ML-r2SCAN+D3 gives a-Ge$_{25}$S$_{75}$ (remark: a learned potential made the glass) a formation energy of -0.19 eV/atom.

ML-r2SCAN+rVV10 predicts that the cubic LaS (100)/cubic Au (110) interface, coincidence cell 4 (remark: this method failed a lab check) has a work of separation of 2.10 J/m².

ML-r²SCAN gives BaPd$_{4}$Ir (21-30) [No. 187] a surface energy of 1.33 J/m2.

ML-DD-RSH-CAM gives Li$_{3}$In$_{3}$Te$_{4}$S$_{2}$ [No. 20] a predicted band gap of 2.70 eV.

ML-r²SCAN predicts that CdBe$_{3}$Te$_{4}$ [No. 121] has a mean lattice thermal conductivity with one isotope of each element at 300 K by the Boltzmann equation in r2SCAN of 11.0 W/(m K).

ML-r²SCAN predicts that Si$_{15}$O$_{8}$N$_{14}$ [No. 36] has a static dielectric constant of 6.36.

ML-r²SCAN predicts that Mn$_{4}$P$_{6}$Pd$_{2}$O$_{21}$ [No. 19] has an electronic permittivity of 3.46.

ML-r²SCAN predicts that CrRu$_{7}$Si$_{8}$ [No. 146] has a shear modulus of 110 GPa.

ML-r²SCAN gives amorphous 67HfO$_{2}$·33BaO (remark: a learned potential made the glass) a static dielectric constant of 16.2.

ML-HSE06 gives Cs on S's site in CsIr5S8 [C2/m] (remark: further charges may be stable) a transition level above valence band (0/-1) of 0.74 eV.

ML-r²SCAN gives Ti$_{3}$Pt$_{2}$Mn$_{5}$ [No. 12] a formation energy of -0.45 eV/atom.

ML-r²SCAN gives Nb$_{4}$GeTe$_{2}$O$_{12}$ [No. 33] a shear modulus of 46.6 GPa.

ML-HSE06+SOC gives a Ga$_{0.1875}$In$_{0.8125}$P/In$_{0.4375}$Ga$_{0.5625}$As$_{0.5625}$P$_{0.4375}$ heterostructure, strained to InAs$_{0.375}$P$_{0.625}$ (001) (remark: this method failed a lab check) a hole barrier from the first layer into the second of -0.29 eV.

ML-r²SCAN predicts that FeAlGe$_{2}$ [No. 65] has a formation energy of 0.04 eV/atom.

ML-r2SCAN with HSE06 band edges gives F on Te's site in Zn2TeS [Cm] (in the growth that favours it most) (remark: further charges may be stable) a formation energy with Fermi level in mid gap of 1.27 eV.

ML-r2SCAN with HSE06's shift gives amorphous 32.5Bi$_{2}$O$_{3}$·43.7SiO$_{2}$·23.8SrO (remark: a learned potential made the glass; this method failed a lab check) a predicted Tauc gap of 3.76 eV.

ML-r2SCAN with hybrid band edges gives Dy$_{0.8}$Al$_{0.2}$O$_{1.5}$ on top of WS$_{2}$ monolayer (remark: a learned potential made the glass; this method failed a lab check; 4f levels left out) an electron barrier of 3.00 eV.

ML-r²SCAN gives the titanium–nickel anti-site defect pair in Ni$_{7}$TiO$_{16}$ [No. 164] (charge: 0) an energy to exchange two nearby atoms of 0.30 eV.

ML-r²SCAN gives SrSC [No. 62] a shear modulus of 22.7 GPa.

ML-r²SCAN gives Sr3Gd3Zn8 [Immm] a phonon-limited resistivity at 300 K of 81 μΩ cm.

ML-r2SCAN with HSE06 band edges gives nickel at the germanium position (Ni$_\text{Ge}$) in Ca$_{2}$Ge$_{7}$O$_{16}$ [No. 117] (remark: further charges may be stable) a transition level above valence band (0/-1) of 2.17 eV.

ML-r2SCAN+rVV10 gives LaTiSiO$_{4}$N [No. 2] a hole mass of 2.46 m_e.

ML-r2SCAN+rVV10 predicts that Sb4Te3S3 [Pmc21] has a mean electron effective mass of 0.33 m_e.

ML-r2SCAN+rVV10 gives a TaN (110) contact to antimonene monolayer a unrelaxed work of separation of 2.48 J/m².